Estimated by a model fitted to DFT

[ML-HSE06] 3C-SiC [F-43m], B_C-Mg_Si pair: defect-pair binding energy for B_C(+1) + Mg_Si(+1) → B_C–Mg_Si(+2) = 1.61 eV
[ML-estimated HSE06] monoclinic HfO2 [P21/c], single B atom replacing Hf as a nearest neighbour of Al on the Hf sublattice: binding energy of the -2 complex = 0.32 eV